Surrogate-model predictions for known or invented materials (not simulated directly):

ML-r²SCAN+rVV10 with HSE06 band edges run on I4/mcm Mo5Ge3(110) on Fd-3m Y2Ti2O7(100) (remark: this method failed a lab check) finished: n-type Schottky barrier = 0.74 eV
ML-r²SCAN+rVV10 with HSE06 band edges run on Fm-3m TaC(100) on Cmce LaOS(201) (remark: this method failed a lab check) finished: n-type Schottky barrier = 1.11 eV
ML-r²SCAN+rVV10 with HSE06 band edges run on dititanium carbide (100) (Fd-3m)/barium zirconate (100) (Pm-3m) interface (remark: this method failed a lab check) finished: n-type Schottky barrier = 0.87 eV
ML-r²SCAN+rVV10 with HSE06 band edges run on P6/mmm NbB2(0001) on P63mc GaN(10-10) (remark: this method failed a lab check) finished: n-type Schottky barrier = 0.96 eV
ML-r²SCAN+rVV10 with HSE06 band edges run on Fd-3m Ti2C(111) on F-43m GaAs(110) (remark: this method failed a lab check) finished: n-type Schottky barrier = 0.46 eV
ML-r²SCAN+rVV10 with HSE06 band edges run on indium(101) (I4/mmm)/distrontium silicide (100) (Pnma) interface (remark: this method failed a lab check) finished: n-type Schottky barrier = 0.29 eV
ML-r²SCAN+rVV10 with HSE06 band edges run on platinum manganese (101) (P4/mmm)/magnesium ditelluride (100) (Pa-3) interface (remark: this method failed a lab check) finished: n-type Schottky barrier = 1.19 eV
ML-r²SCAN+rVV10 with HSE06 band edges run on titanium disilicide (010) (Cmcm)/hafnium oxide (101) (P42/nmc) interface (remark: this method failed a lab check) finished: n-type Schottky barrier = 1.80 eV